Values estimated by a neural network for known or invented materials.

AgPtP (space group F-43m) | ML-DFT (PBEsol) | Young's modulus 69 GPa
rhombohedral LiScTe2 (space group R-3m) | ML-DFT (r2SCAN) | Young's modulus 58 GPa
rhombohedral Na6Zr7O14 (space group R-3) | ML-DFT (r2SCAN) | Young's modulus 167 GPa
orthorhombic Hf2Mg3Ge4 (space group Cmce) | ML-DFT (PBEsol) | Young's modulus 108 GPa